Estimates from a network trained on simulations for possibly hypothetical materials (not first-principles results)

formula; symmetry; system; functional; result
SnCuTe2; R3m; -; ML-r2SCAN+rVV10; real dielectric function ε1(633 nm) 9.4
Y2Ga3CoTe8Pt8; P3m1; -; ML-r2SCAN; imaginary dielectric function ε2 (interband only) at 0.5 eV 31.5
Ag6Sr2Bi; P6/mmm; -; ML-r2SCAN; Pugh's ratio B/G 2.58
Ca2TeS; Amm2; -; ML-r2SCAN+rVV10 shifted to the HSE06 gap; birefringence Δn at long wavelengths 0.049
ordered Ba0.5Ca0.5SnPbCl6; P3; -; ML-r2SCAN+rVV10; estimated smallest same-k valence-to-conduction gap with SOC 3.20 eV
Hg3Sn3Rb6As4P4; I2_12_12_1; -; ML-r2SCAN; longitudinal d_max 2.8 pC/N
KCrS2O8; C2/m; -; ML-r2SCAN+U shifted to the HSE06 gap; estimated onset–gap separation (E_onset − E_gap) 0.152 eV
BeSiSbP; I212121; (001) surface, from the bulk band edges; ML-HSE06; CBM depth below vacuum 4.42 eV
Ga2Cu2AgCa; P-3m1; -; ML-r2SCAN; imaginary dielectric function ε2 (interband only) at 1.25 eV 21.4
Rb3Sc2As3O12; Cmc2_1; -; ML-r2SCAN; estimated smallest direct gap 4.41 eV
Al12Mg7Sr2; P-6; -; ML-r2SCAN; minimum unscreened plasma energy over polarizations 3.28 eV
CaSrAl11; C2/m; -; ML-r2SCAN; ħω_p (intraband, unscreened) 6.05 eV
Al3PtCa4; Pmm2; -; ML-r2SCAN; CIE 1976 lightness 80.6
V4CaCu3O14; P1; -; ML-r2SCAN; estimated smallest direct gap 1.36 eV
ordered Rb3Ta1.5Nb1.5B2O12; P31m; -; ML-r2SCAN; DOS-weighted average phonon frequency ωav 410 cm^-1
Nb4GaGe3; Pmm2; -; ML-r2SCAN; reflectance at 633 nm 51.7 %